Neural-network predictions (not first-principles results):

Task: estimate the ML-r2SCAN result for Nb2Ti2Mo3 in C2/m.
Answer: ΔEf -0.1 eV/atom

Q: What does ML-r²SCAN+rVV10 give for amorphous La17.1Zr9.8Ta8O65.2 (remark: a learned potential made the glass)?
A: The gravimetric density is 6.6 g/cm^3.

Q: What does ML-r²SCAN+D3 give for amorphous GaAlTeSe (atomic ratio Ga:Al:Te:Se = 12:11:18:59) (remark: a learned potential made the glass)?
A: The ΔEf is -0.3 eV/atom.

Q: What does ML-r²SCAN with HSE06 band edges give for a Pd_O center in PbTiO3 in No. 99 (in the growth that favours it most) (remark: further charges may be stable)?
A: The defect formation enthalpy with the Fermi energy at midgap is 2.8 eV.

Task: estimate the ML-r2SCAN result for K3Gd6AgF20 in No. 216.
Answer: ΔEf -3.9 eV/atom

Q: What does ML-r2SCAN give for Sr3ZrRuF14 in No. 12?
A: The conduction-band effective mass is 28 m_e.

Q: What does ML-r2SCAN give for Fe8PtAu2 in No. 12?
A: The bulk modulus B is 172 GPa.

Q: What does ML-r2SCAN give for C/N site exchange in ReCN2 in No. 122 (charge: 0)?
A: The formation energy of a pair of neighbouring anti-site defects is 1.1 eV.

Q: What does ML-r²SCAN+rVV10 give for Tl2CuFeGa2Te6 in No. 9?
A: The bulk modulus B is 31 GPa.

Q: What does ML-r2SCAN give for Ti2MnCu9 in No. 123?
A: The estimated Eg is 0.0 eV.

Q: What does ML-r²SCAN+rVV10 give for a V_Ge⁰ center in Hf5Sc15Ge9S3 in No. 1 (Ge-rich)?
A: The E_form is 3.8 eV.

Task: estimate the ML-HSE06 + spin-orbit coupling result for the interface of GeSn (Sn fraction 0.125) with SiGe (Ge fraction 0.8125) grown on Ge(110) (remark: this method failed a lab check).
Answer: band offset CBM(Si0.1875Ge0.8125) − CBM(Ge0.875Sn0.125) 0.2 eV

Q: What does ML-r²SCAN+rVV10 with HSE06 band edges give for cubic cadmium selenide (111)A/magnesium fluoride (100)?
A: The band offset VBM(CdSe) − VBM(MgF2) is 5.6 eV.

Q: What does ML-PBEsol give for Cu8Au3 in No. 12?
A: The bulk modulus B is 171 GPa.

Q: What does ML-r²SCAN and r²SCAN+rVV10 give for MnBrF in P4/nmm?
A: The static relative permittivity is 9.

Q: What does an ML model of the study of a defect (r²SCAN, against HSE06's band edges) give for an Ir_Sc center in Sc3RhO6 in No. 148 (remark: further charges may be stable)?
A: The ΔHf of the defect at EF = E_VBM + Eg/2 in its most favorable growth limit is 1.9 eV.

Task: estimate the ML-r2SCAN result for Cu3Se2 on a zinc oxide (000-1) substrate.
Answer: interface energy E_int 1.0 J/m^2

Task: estimate the ML-r²SCAN+rVV10 result for bilayer SrCl2O4 (remark: this method failed a lab check).
Answer: interlayer separation energy 0.32 J/m^2

Q: What does ML-r²SCAN+rVV10 give for Ir(001) on TiAl-ended Ti3AlC(001) (antiperovskite structure) (remark: this method failed a lab check)?
A: The work of separation (WoS) is 5.4 J/m^2.

Q: What does ML-r²SCAN with HSE06 band edges give for a Sr_Cs center in Cs2ZrTe3 in No. 63 (remark: further charges may be stable)?
A: The trap level Et − Ev (0/-) is 1.7 eV.

Q: What does ML-r²SCAN+rVV10 with HSE06 band edges give for lithium(110) on yttrium tantalate (−111) (M′-fergusonite type)?
A: The barrier height ΦBn is 0.8 eV.

Task: estimate the ML-r2SCAN result for a Bi3Tl/a-HfO2 stack (remark: a learned potential made the glass; this method failed a lab check).
Answer: effective work function 4.2 eV

Q: What does ML-r²SCAN+rVV10 give for lithium arsenide (10-10) on strontium indate (100) (remark: this method failed a lab check)?
A: The work of interfacial separation is 1.9 J/m^2.

Q: What does ML-r2SCAN give for CeCdWO6 in R32?
A: The bulk modulus B is 149 GPa.

Q: What does ML-r²SCAN+rVV10 give for Sc2BeSn2TeS5 in No. 62?
A: The mh is 0.6 m_e.

Q: What does ML-r²SCAN+rVV10 give for scandium monosulfide (100) on Sr4P2O(001) (remark: this method failed a lab check)?
A: The work of interfacial separation is 0.6 J/m^2.

Task: estimate the ML-r²SCAN+rVV10 with HSE06 band edges result for Au(001) on Ta2O5(100) (B-type pentoxide structure).
Answer: barrier height ΦBn 0.8 eV

Task: estimate the ML-r2SCAN result for MgCd2S3 in No. 44.
Answer: optical dielectric constant calculated with r2SCAN 4.8

Task: estimate the ML-r²SCAN+U and HSE06 result for CoSnNbO6 in No. 18.
Answer: high-frequency relative permittivity 5.4

Task: estimate the ML-r2SCAN result for Mg4SbZn in No. 139.
Answer: modulus of rigidity (G) 22 GPa

Q: What does ML-r2SCAN give for a VTi/a-Al2O3 stack (remark: a learned potential made the glass; this method failed a lab check)?
A: The effective work function is 3.7 eV.

Q: What does ML-HSE06 give for the NaAlO2 (021) surface in No. 8 (from the bulk band edges)?
A: The IP is 6.8 eV.